Estimates for ideal, clean interfaces

## SrHCl(001) grown on ZnSnAs2(100)
surrogate r2SCAN+rVV10 results
work per unit area to separate the interface into two free surfaces: 0.47 J/m²

## ScAlN2(110) [wurtzite (10-10)] grown on monoclinic HfO2(10-1)
surrogate r2SCAN+rVV10 results
work per unit area to separate the interface into two free surfaces: 2.6 J/m²

## R-3m PtTe(0001) on R32 Ni3S2(10-11)
surrogate r2SCAN+rVV10 results
work per unit area to separate the interface into two free surfaces: 0.82 J/m²

## TbHg(110) grown on AlP(110)
surrogate r2SCAN+rVV10 results
remark: this method failed a lab check: work of separation
work per unit area to separate the interface into two free surfaces: 1.95 J/m²

## rock salt-structured ScN(001)–AgMg(110) interface
surrogate r2SCAN+rVV10 results
remark: this method failed its lab check
reversible work per unit area to separate the interface into two free surfaces: 1.03 J/m²

## Ca(100) grown on NiAl(110)
surrogate r2SCAN+rVV10 results
work per unit area to separate the interface into two free surfaces: 1.85 J/m²

## NiTe2(0001) grown on OsP2(001)
surrogate r2SCAN+rVV10 results
remark: this method failed a lab check: work of separation
work per unit area to separate the interface into two free surfaces: 1.35 J/m²

## Pn-3m Cu2O(110) on Immm RbO(011)
surrogate r2SCAN+rVV10 results
work per unit area to separate the interface into two free surfaces: 1.05 J/m²

## R-3m KLuS2(10-14) on P63/mmc Li3As(10-10)
surrogate r2SCAN+rVV10 results
work per unit area to separate the interface into two free surfaces: 0.56 J/m²

## Nb6C5(11-1) grown on CuMnAs(100)
surrogate r2SCAN+rVV10 results
work per unit area to separate the interface into two free surfaces: 2.76 J/m²

## monoclinic tungsten trioxide-structured WO3(010)–Cd(0001) interface
surrogate r2SCAN+rVV10 results
remark: this method failed a lab check: a work of adhesion's change between two substrates
reversible work per unit area to separate the interface into two free surfaces: 0.49 J/m²

## C2/m Pt3Si(11-1) on C2/c CaGa4O7(100)
surrogate r2SCAN+rVV10 results
remark: this method failed a lab check: work of separation
work per unit area to separate the interface into two free surfaces: 1.89 J/m²

## TaN-terminated TaN(10−11) (tungsten carbide type)–Ag(111) interface
surrogate r2SCAN+rVV10 results
remark: this method has passed no lab check, and failed one on pairs that react
reversible work per unit area to separate the interface into two free surfaces: 2.07 J/m²

## Ca3WO6(001) grown on SrCN2(01-12)
surrogate r2SCAN+rVV10 results
work per unit area to separate the interface into two free surfaces: 0.89 J/m²

## WN(10-10) grown on Sc2S3(001)
surrogate r2SCAN+rVV10 results
remark: this method failed a lab check: work of separation
work per unit area to separate the interface into two free surfaces: 0.64 J/m²

## Ti2GaC(10-10) grown on ScPt(110)
surrogate r2SCAN+rVV10 results
work per unit area to separate the interface into two free surfaces: 1.94 J/m²

## VIr3(110) grown on InAs(110)
surrogate r2SCAN+rVV10 results
remark: this method failed a lab check: work of separation
work per unit area to separate the interface into two free surfaces: 2.64 J/m²

## MoC(11-20) grown on Ca2Ge(100)
surrogate r2SCAN+rVV10 results
remark: this method failed a lab check: work of separation
work per unit area to separate the interface into two free surfaces: 1.8 J/m²

## AuSn(10-11) grown on YbSi2(11-20)
surrogate r2SCAN+rVV10 results
work per unit area to separate the interface into two free surfaces: 1.75 J/m²

## hexagonal Co(0001) grown on CrBr3(0001)
surrogate r2SCAN+rVV10 results
remark: this method failed a lab check: work of separation
work per unit area to separate the interface into two free surfaces: 0.36 J/m²

## Nb4AlC3(0001) grown on AlGaAs2(001) [zincblende (100)]
surrogate r2SCAN+rVV10 results
remark: this method failed a lab check: work of separation
work per unit area to separate the interface into two free surfaces: 2.46 J/m²

## Cu2ZnGeSe4(001) grown on TmOI(001)
surrogate r2SCAN+rVV10 results
work per unit area to separate the interface into two free surfaces: 0.43 J/m²

## Pm-3m ZrIr3(100) on Pm-3m TiIr3(100)
surrogate r2SCAN+rVV10 results
work per unit area to separate the interface into two free surfaces: 7.65 J/m²

## Pd3B(001) grown on Cu3TaS4(110)
surrogate r2SCAN+rVV10 results
remark: this method failed a lab check: work of separation
work per unit area to separate the interface into two free surfaces: 1.37 J/m²

## YSi(010) grown on Bi2O2Te(103)
surrogate r2SCAN+rVV10 results
remark: this method failed a lab check: work of separation
work per unit area to separate the interface into two free surfaces: 1.74 J/m²

## rutile-structured MgF2(100)–Pd(111) interface
surrogate r2SCAN+rVV10 results
remark: this method failed a lab check: a work of adhesion's change between two substrates
reversible work per unit area to separate the interface into two free surfaces: 0.48 J/m²

## NdTe(100) grown on Sr3SiO(010)
surrogate r2SCAN+rVV10 results
remark: this method failed a lab check: work of separation
work per unit area to separate the interface into two free surfaces: 0.82 J/m²

## InS(100) grown on ZnSe(110)
surrogate r2SCAN+rVV10 results
work per unit area to separate the interface into two free surfaces: 0.61 J/m²

## AlAs(110) grown on trigonal Si3N4(10-10)
surrogate r2SCAN+rVV10 results
work per unit area to separate the interface into two free surfaces: 1.88 J/m²

## ZrGe(110) grown on GaSe(0001) (P6_3/mmc)
surrogate r2SCAN+rVV10 results
remark: this method failed a lab check: work of separation
work per unit area to separate the interface into two free surfaces: 0.49 J/m²

## I4/mcm Fe2B(001) on Pnma IrGe(001)
surrogate r2SCAN+rVV10 results
work per unit area to separate the interface into two free surfaces: 3.35 J/m²

## Pm-3m LaPd3(110) on I4/mcm CuAl2(110)
surrogate r2SCAN+rVV10 results
work per unit area to separate the interface into two free surfaces: 3.62 J/m²